Estimates, from a fitted model

material=Pr$_{0.9}$Ni$_{0.7}$Sb$_{12}$Rh$_{3.3}$, property=ML-estimated lattice thermal conductivity, value=0.86 W/(m K)
Take the ML-estimated phononic thermal conductivity of K$_{0.007}$Cu$_{0.003}$Bi$_2$S$_3$ (Pnma) to be 0.72 W/mK.